Within ML-HSE06, on the structure from r²SCAN, Mo3O24Tb4W3 (Ibca) is found to have an optical dielectric constant ε∞ calculated with HSE06 of 3.2.
C13H17NO2Se (P-1) was studied in ML-r²SCAN and r²SCAN+rVV10, where its ε∞ equals 2.9.
AgAlS4Zn2 (I-42m) was studied in ML-r²SCAN, where its ε∞ equals 5.4.
Cd3Mg4S16Si4Zn (I-4) was studied in ML-r²SCAN and r²SCAN+rVV10, where its ε∞ equals 4.6.
Within ML-r²SCAN and r²SCAN+rVV10, Ba2Ce3S8 (C2/m) is found to have an ε∞ of 5.8.
Within ML-r²SCAN, Al5Cd6Rb3SnTe13 (I-4m2) is found to have an ε∞ of 6.9.
BaBiCaF (P4/nmm) was studied in ML-r²SCAN and r²SCAN+rVV10, where its ε∞ equals 6.7.
Within ML-r²SCAN, CdNi14O16Zn (P4/mmm) is found to have a high-frequency dielectric constant ε∞ (r2SCAN) of 5.7.
Within ML-HSE06, KSe2Sm (R-3m) is found to have an ε∞ of 5.0.
Rb2TiBr4F2 (C2/m) was studied in ML-r²SCANh, where its ε∞ equals 3.0.
Ag5SiO4 (Pnnm) was studied in ML-HSE06, where its ε∞ equals 5.4.
GaO9Pb2SbY2 (P-1) was studied in ML-HSE06, where its ε∞ equals 4.5.
Within ML-HSEsol, CuGa4O7 (P1) is found to have an ε∞ of 3.6.
Ba12Ca3GePd3O20 (R-3m) was studied in ML-PBE0, where its ε∞ equals 4.0.
BaNa2O8W2 (R-3) was studied in ML-r²SCAN, where its high-frequency dielectric constant ε∞ (r2SCAN) equals 2.9.
SiTe4Zn2 (I-4) was studied in ML-r²SCAN, where its high-frequency dielectric constant ε∞ (r2SCAN) equals 9.
CsGa3N14Sb4Zn6 (Pbca) was studied in ML-r²SCAN, where its high-frequency dielectric constant ε∞ (r2SCAN) equals 6.4.
Within ML-r²SCAN, K2NaLiBi2Cl10 (C2/c) is found to have a high-frequency dielectric constant ε∞ (r2SCAN) of 3.1.
La2Nb2O12SbY (C2/c) was studied in ML-HSEsol, where its ε∞ equals 4.0.
Within ML-HSE06, AsPSr (Pmn2_1) is found to have an ε∞ of 9.
Within ML-HSE06, CaCr2O7 (Pba2) is found to have an ε∞ of 2.9.
Within ML-r²SCAN, AlCs2In3Se3Te4 (P1) is found to have a high-frequency dielectric constant ε∞ (r2SCAN) of 5.5.
Cd3Ga2As2Se2S (P-1) was studied in ML-r²SCAN, where its ε∞ equals 8.
Ga2O4Sr (Ama2) was studied in ML-HSE06, where its ε∞ equals 3.0.
Zn2SeTe (I-42d) was studied in ML-r²SCAN, where its high-frequency dielectric constant ε∞ (r2SCAN) equals 7.2.
Cs3NbS3Te (R3m) was studied in ML-r²SCAN and r²SCAN+rVV10, where its ε∞ equals 3.7.
OPoSr2 (P4/nmm) was studied in ML-r²SCAN, where its ε∞ equals 5.3.
Within ML-HSE06, Ca2MnSe3 (Cmcm) is found to have an ε∞ of 5.2.
Within ML-r²SCAN and r²SCAN+rVV10, Mo3S2Se4 (Pm) is found to have an ε∞ of 12.
Within ML-r²SCAN, LiAlW2Si3N8 (P1) is found to have a high-frequency dielectric constant ε∞ (r2SCAN) of 6.1.
Within ML-HSE06, Cs2F6InK (P2_1/c) is found to have an ε∞ of 2.1.
AlCs2F5 (Ccc2) was studied in ML-HSE06, where its ε∞ equals 2.0.